Machine-learning estimates, not calculations

NbP(101)/MoSi2(101) interface / ML-predicted r²SCAN+rVV10 / work per unit area to separate the interface into two free surfaces 3.1 J/m^2
Ba3MgNb2O9(0001)/YPO4(110) interface / ML-predicted r²SCAN+rVV10 / work per unit area to separate the interface into two free surfaces 1.24 J/m^2
Ca(111) on Ga2O3(0001) (corundum structure) / ML-predicted r²SCAN+rVV10 (remark: this method failed a lab check: a work of adhesion's change between two substrates) / reversible work per unit area to separate the interface into two free surfaces 2.51 J/m^2
NiGe(101)/BiI3(01-12) interface / ML-predicted r²SCAN+rVV10 (remark: this method failed a lab check: work of separation) / work per unit area to separate the interface into two free surfaces 1 J/m^2
Fm-3m TbTe(100) on Fm-3m MgSe(100) / ML-predicted r²SCAN+rVV10 (remark: this method failed a lab check: work of separation) / work per unit area to separate the interface into two free surfaces 0.49 J/m^2
CuAl(001)/Li2S(111) interface / ML-predicted r²SCAN+rVV10 (remark: this method failed a lab check: work of separation) / work per unit area to separate the interface into two free surfaces 0.9 J/m^2
ZrC(100)/tetragonal MoO2(001) interface / ML-predicted r²SCAN+rVV10 / work per unit area to separate the interface into two free surfaces 2.68 J/m^2
P21/c SrNb2O6(010) on P4/nmm CaHBr(001) / ML-predicted r²SCAN+rVV10 / work per unit area to separate the interface into two free surfaces 0.4 J/m^2
Pt2Ge3(100)/CdSnAs2(101) interface / ML-predicted r²SCAN+rVV10 (remark: this method failed a lab check: work of separation) / work per unit area to separate the interface into two free surfaces 1.74 J/m^2
TaSi2(10-10)/RbCl(110) interface / ML-predicted r²SCAN+rVV10 (remark: this method failed a lab check: work of separation) / work per unit area to separate the interface into two free surfaces 0.99 J/m^2
Ti3AlC(111)/ZnCl2(110) interface / ML-predicted r²SCAN+rVV10 (remark: this method failed a lab check: work of separation) / work per unit area to separate the interface into two free surfaces 1.6 J/m^2
P63/mmc Sm(0001) on P63/mmc MnTe(0001) / ML-predicted r²SCAN+rVV10 (remark: this method failed a lab check: work of separation) / work per unit area to separate the interface into two free surfaces 1.38 J/m^2
Ca2SiO4(100)/BaTe2(112) interface / ML-predicted r²SCAN+rVV10 / work per unit area to separate the interface into two free surfaces 1.08 J/m^2
HoTl(111)/Ta2O5(110) interface / ML-predicted r²SCAN+rVV10 (remark: this method failed a lab check: work of separation) / work per unit area to separate the interface into two free surfaces 2.23 J/m^2
TiSi2(010) (Cmcm)/CoAl(100) interface / ML-predicted r²SCAN+rVV10 / work per unit area to separate the interface into two free surfaces 5.59 J/m^2
Fm-3m Cu(100) on P63/m LaBr3(10-10) / ML-predicted r²SCAN+rVV10 (remark: this method failed a lab check: work of separation) / work per unit area to separate the interface into two free surfaces 0.45 J/m^2
I4/mcm CoSn2(100) on Cmcm FeAl6(001) / ML-predicted r²SCAN+rVV10 / work per unit area to separate the interface into two free surfaces 2.14 J/m^2
Pd4Se(110)/CaPtF6(01-12) interface / ML-predicted r²SCAN+rVV10 (remark: this method failed a lab check: work of separation) / work per unit area to separate the interface into two free surfaces 0.84 J/m^2
Ba(110) on rock salt-type ScN(001) / ML-predicted r²SCAN+rVV10 (remark: this method failed its lab check) / reversible work per unit area to separate the interface into two free surfaces 0.66 J/m^2
YMg(100)/PdGa(100) interface / ML-predicted r²SCAN+rVV10 / work per unit area to separate the interface into two free surfaces 2.77 J/m^2
ZnAl2Te4(100)/BaZrN2(001) interface / ML-predicted r²SCAN+rVV10 / work per unit area to separate the interface into two free surfaces 0.46 J/m^2
Pbca ZnSb(100) on P4/nmm NdOCl(001) / ML-predicted r²SCAN+rVV10 / work per unit area to separate the interface into two free surfaces 0.28 J/m^2
P63/mmc Lu(10-10) on P63mc CdSe(10-10) / ML-predicted r²SCAN+rVV10 (remark: this method failed a lab check: work of separation) / work per unit area to separate the interface into two free surfaces 2.15 J/m^2
Sn(101)/LiTl(100) interface / ML-predicted r²SCAN+rVV10 / work per unit area to separate the interface into two free surfaces 1.28 J/m^2